Surrogate-model predictions

monoclinic hafnium dioxide (P21/c), tungsten-on-hafnium substitution next to an arsenic-on-hafnium substitution
functional: ML-estimated HSE06
pairing energy (As_Hf′′′ + W_Hf′ → (As_Hf-W_Hf)′′′′, positive = bound): -0.2 eV

cubic diamond (carbon), nickel interstitial next to substitutional indium
functional: ML-predicted HSE06
pairing energy (In_C′ + Ni_i^× → (In_C-Ni_i)′, positive = bound): 0.96 eV

diamond cubic elemental silicon, oxygen interstitial next to an iron interstitial
functional: surrogate HSE06
pairing energy (Fe_i^× + O_i^× → (Fe_i-O_i)^×, positive = bound): 0.43 eV

wurtzite gallium mononitride (P63mc), tantalum-on-gallium substitution next to a scandium-on-gallium substitution
functional: ML-HSE06
pairing energy (Sc_Ga^× + Ta_Ga^• → (Sc_Ga-Ta_Ga)^•, positive = bound): 0.27 eV

alpha-aluminium oxide, carbon interstitial next to a silicon-on-aluminum substitution
functional: ML-estimated HSE06
pairing energy (E_F = E_v + E_g/2, positive = bound): 0.57 eV

2H-tungsten(IV) selenide, sodium interstitial next to a beryllium-on-tungsten substitution
functional: ML-predicted HSE06
pairing energy (p-type limit, E_F = E_v, positive = bound): 0.39 eV

4H-carborundum (P63mc), interstitial ruthenium diffusion, q = +1
functional: ML-r²SCAN
migration barrier: 2.35 eV

MgO (magnesium monoxide) (Fm-3m), zinc-on-magnesium substitution next to a tellurium-on-oxygen substitution
functional: estimated HSE06
pairing energy (Te_O^× + Zn_Mg′ → (Te_O-Zn_Mg)′, positive = bound): 0.9 eV

InGaZnO4 (P2/m), Ca on Ga's site next to Zn on Ga's site, an ordered alloy
functional: surrogate HSE06
remark: shallow levels aren't counted
(-1/-2) double acceptor level above the valence band: 1.22 eV

monoclinic zirconium oxide (P21/c), silicon-on-oxygen substitution next to a selenium-on-oxygen substitution
functional: ML-predicted HSE06
remark: shallow levels aren't counted
(0/-2) transition level above the valence band: 3.6 eV

wurtzite aluminium nitride (P63mc), selenium-on-nitrogen substitution next to a lithium-on-aluminum substitution
functional: estimated HSE06
pairing energy (Li_Al′′ + Se_N^• → (Li_Al-Se_N)′, positive = bound): 2.01 eV

zircon-type ZrSiO4 (I41/amd), interstitial nitrogen diffusion, q = +1
functional: ML-predicted r²SCAN
migration barrier: 1.85 eV

zinc-blende indium monophosphide, titanium-on-indium substitution next to a beryllium-on-indium substitution
functional: ML-estimated HSE06
pairing energy (Be_In′ + Ti_In^• → (Be_In-Ti_In)^×, positive = bound): 0.26 eV

rutile titanium(IV) oxide (P42/mnm), lutetium–vacancy pair moving on the titanium sublattice, q = -5
functional: surrogate r²SCAN
migration barrier: 2.13 eV

tetragonal tin(II) oxide (P4/nmm), interstitial carbon diffusion, q = +2
functional: surrogate r²SCAN
migration barrier: 1.06 eV

bixbyite indium sesquioxide (Ia-3), manganese-on-indium substitution next to an aluminum-on-indium substitution
functional: ML-HSE06
pairing energy (Al_In^× + Mn_In^× → (Al_In-Mn_In)^×, positive = bound): 0.01 eV

CaF2 (calcium difluoride) (Fm-3m), silicon-on-calcium substitution next to a sodium-on-calcium substitution
functional: ML-HSE06
pairing energy (Na_Ca^× + Si_Ca^•• → (Na_Ca-Si_Ca)^••, positive = bound): 0.61 eV

alpha-quartz silicon(IV) oxide, niobium-on-silicon substitution next to an arsenic-on-silicon substitution
functional: ML-estimated HSE06
remark: shallow levels aren't counted
(0/-1) acceptor level above the valence band: 5.69 eV

zinc-blende boron nitride (F-43m), interstitial palladium diffusion, q = 0
functional: surrogate r²SCAN
migration barrier: 0.98 eV

2H-molybdenum(IV) sulfide (P63/mmc), yttrium-on-molybdenum substitution next to an oxygen-on-sulfur substitution
functional: estimated HSE06
remark: shallow levels aren't counted
(-1/-2) double acceptor level above the valence band: 0.78 eV

beta-gallia, sodium-on-gallium substitution next to a beryllium-on-gallium substitution
functional: estimated HSE06
remark: shallow levels aren't counted
(0/-1) acceptor level below the conduction band: 2.98 eV

α-quartz germanium oxide (P3121), bromine–vacancy pair moving on the oxygen sublattice, q = +1
functional: surrogate HSE06
migration barrier: 3.76 eV

wurtzite zinc monoxide (P63mc), interstitial chromium diffusion, q = +2
functional: estimated HSE06
migration barrier: 0.95 eV

Y2O3 (Ia-3), As migration by the vacancy mechanism, bixbyite, on O's site, paired with a vacancy of O, charge -1
functional: surrogate r²SCAN
migration barrier: 2.98 eV

zinc-blende gallium monoarsenide (F-43m), interstitial copper diffusion, q = 0
functional: surrogate HSE06
migration barrier: 0.33 eV

fcc platinum (Fm-3m), phosphorus–vacancy pair moving on the platinum sublattice
functional: surrogate r²SCAN
migration barrier: 0.71 eV

HfZrO4 (Pc), La on Hf's site next to interstitial Co, an ordered alloy
functional: surrogate HSE06
remark: shallow levels aren't counted
(+3/+2) triple donor level above the valence band: 0.98 eV

rock-salt titanium(IV) carbide (Fm-3m), zinc–vacancy pair moving on the carbon sublattice
functional: ML-estimated r²SCAN
migration barrier: 4.53 eV

fluorite-type cobalt disilicide (Fm-3m), aluminum–vacancy pair moving on the silicon sublattice
functional: ML-predicted r²SCAN
migration barrier: 1.95 eV

orthorhombic nickel monosilicide (Pnma), germanium–vacancy pair moving on the silicon sublattice
functional: ML-estimated r²SCAN
migration barrier: 1.58 eV